Machine-learning estimates, not calculations

ferroelectric orthorhombic HfO2, W_{Hf}-V_{Hf} pair
functional: ML-estimated HSE
binding energy of the complex (energy cost of separating the pair) for W_{Hf}′′′′ + V_{Hf}′′′′ ⇌ (W_{Hf}-V_{Hf})′′′′′′′′: -1.49 eV

α-Al2O3 [R-3c], As on O's site next to interstitial Ni
functional: ML-predicted HSE
binding energy of the complex (energy cost of separating the pair) for As_{O}^{×} + Ni_{i}^{•} ⇌ (As_{O}-Ni_{i})^{•}: 1.4 eV

BN [F-43m], Se on N's site next to Ti on B's site
functional: ML-HSE
binding energy of the complex (energy cost of separating the pair) for Se_{N}^{•} + Ti_{B}′ + e⁻ ⇌ (Se_{N}-Ti_{B})′: 1.81 eV

wurtzite GaN [P6_3mc], Li_{Ga}-Sn_{Ga} pair
functional: ML-HSE
binding energy of the complex (energy cost of separating the pair) for Li_{Ga}′ + Sn_{Ga}^{•} ⇌ (Li_{Ga}-Sn_{Ga})^{×}: 0.63 eV

C [Fd-3m], N_{C}-F_{i} pair
functional: ML-estimated HSE
binding energy of the complex (energy cost of separating the pair) for N_{C}′ + F_{i}′ ⇌ (N_{C}-F_{i})′′: 0.45 eV

InGaZnO4 [P2/m], Ge_{Zn}-Ta_{In} pair, ordered alloy
functional: ML-estimated HSE
binding energy of the complex (energy cost of separating the pair) for Ge_{Zn}^{••} + Ta_{In}^{••} + 2 e⁻ ⇌ (Ge_{Zn}-Ta_{In})^{••}: -0.86 eV

monoclinic ZrO2, V_{Zr}-Na_{i} pair
functional: ML-HSE
binding energy of the complex (energy cost of separating the pair) for Fermi level at the host's own trapped hole's level: 1.68 eV

2H-MoS2, La_{Mo}-C_{i} pair
functional: surrogate HSE
binding energy of the complex (energy cost of separating the pair) for neutral pair from neutral constituents: 1.61 eV

β-Si3N4, Ca_{Si}-O_{N} pair
functional: estimated HSE
binding energy of the complex (energy cost of separating the pair) for Ca_{Si}′′ + O_{N}′ ⇌ (Ca_{Si}-O_{N})′′′: -0.04 eV

beta-Ga2O3 [C2/m], Mo_{Ga}-Ga_{i} pair
functional: ML-HSE
binding energy of the complex (energy cost of separating the pair) for EF = Ev + Eg/2: -0.44 eV

bixbyite In2O3 [Ia-3], Ge on In's site next to Y on In's site
functional: estimated HSE
binding energy of the complex (energy cost of separating the pair) for Fermi level at the host's own trapped hole's level: 0.08 eV

diamond cubic Si, P_{Si}-Ni_{i} pair
functional: ML-estimated HSE
binding energy of the complex (energy cost of separating the pair) for P_{Si}^{•} + Ni_{i}^{×} ⇌ (P_{Si}-Ni_{i})^{•}: -0.08 eV

4H-SiC, V_{Si}-K_{i} pair
functional: ML-estimated HSE
binding energy of the complex (energy cost of separating the pair) for V_{Si}′′′ + K_{i}^{•} ⇌ (V_{Si}-K_{i})′′: 3.38 eV

zinc-blende InP [F-43m], Na on In's site next to Nb on In's site
functional: surrogate HSE
remark: shallow levels aren't counted
acceptor level (0/−) above Ev: 1.3 eV

BAs [F-43m], Ca migration by the interstitial mechanism, zinc-blende, charge +2
functional: ML-r²SCAN
migration barrier: 2.02 eV

zincblende SiGe, Ni_{Ge}-Be_{i} pair, ordered alloy
functional: estimated HSE
remark: shallow levels aren't counted
donor level (+/0) above Ev: 0.14 eV

hexagonal La2O3 [P-3m1], interstitial As diffusion, singly positive
functional: surrogate HSE
migration barrier: 0.97 eV

wurtzite ZnO [P6_3mc], vacancy-mediated As diffusion on the O sublattice, singly negative
functional: estimated r²SCAN
migration barrier: 2.81 eV

zincblende GaAs, Be_{Ga}-Cl_{As} pair
functional: estimated HSE
remark: shallow levels aren't counted
transition level (+/−) above Ev: 1.21 eV

bulk 2H-WSe2 [P6_3/mmc], interstitial Fe diffusion, triply positive
functional: ML-predicted r²SCAN
migration barrier: 1.15 eV

rutile TiO2 [P42/mnm], F on O's site next to Re on Ti's site
functional: ML-predicted HSE
remark: shallow levels aren't counted
double donor level (2+/+) above Ev: 2.84 eV

zinc-blende CdTe [F-43m], interstitial C next to interstitial O
functional: ML-predicted HSE
binding energy of the complex (energy cost of separating the pair) for n-type limit, EF = Ec: 0.6 eV

rhombohedral LaAlO3 [R-3c], Zr_{Al}-H_{i} pair
functional: surrogate HSE
binding energy of the complex (energy cost of separating the pair) for Zr_{Al}^{•} + H_{i}′ ⇌ (Zr_{Al}-H_{i})^{×}: 0.71 eV

diamond-cubic Ge [Fd-3m], P on Ge's site next to Te on Ge's site
functional: ML-estimated HSE
binding energy of the complex (energy cost of separating the pair) for P_{Ge}^{•} + Te_{Ge}^{••} + 2 e⁻ ⇌ (P_{Ge}-Te_{Ge})^{•}: 0.33 eV

zincblende GaP [F-43m], V_{Ga}-Co_{i} pair
functional: ML-HSE
remark: shallow levels aren't counted
acceptor level (0/−) above Ev: 0.43 eV

HfZrO4 [Pc], Ba_{Hf}-Ge_{Hf} pair, ordered alloy
functional: estimated HSE
binding energy of the complex (energy cost of separating the pair) for Ba_{Hf}′′ + Ge_{Hf}^{×} ⇌ (Ba_{Hf}-Ge_{Hf})′′: 0.74 eV

wurtzite AlN [P6_3mc], Sn_{Al}-Zr_{Al} pair
functional: ML-estimated HSE
binding energy of the complex (energy cost of separating the pair) for Sn_{Al}′ + Zr_{Al}^{•} ⇌ (Sn_{Al}-Zr_{Al})^{×}: 1.19 eV

zinc-blende AlAs [F-43m], F on As's site next to F on As's site
functional: surrogate HSE
binding energy of the complex (energy cost of separating the pair) for F_{As}^{••} + F_{As}^{••} ⇌ (F_{As}-F_{As})^{••••}: -0.51 eV

GaSb [F-43m], Si migration by the interstitial mechanism, zinc-blende, charge +2
functional: ML-predicted r²SCAN
migration barrier: 0.95 eV

cubic Y2O3 [Ia-3], C on O's site next to Si on Y's site
functional: surrogate HSE
binding energy of the complex (energy cost of separating the pair) for neutral pair from neutral constituents: 3.71 eV

alpha-SnO, Y_{Sn}-C_{i} pair
functional: ML-HSE
binding energy of the complex (energy cost of separating the pair) for n-type limit, EF = Ec: 0.43 eV

cubic Sc2O3, Te_{O}-V_{Sc} pair
functional: ML-predicted HSE
remark: shallow levels aren't counted
transition level (−/3−) above Ev: 3.23 eV